YAsO4 (I41/amd), N on the O site / ML-HSE06 (remark: further charges may be stable) / transition level above valence band (+1/0): 1.47 eV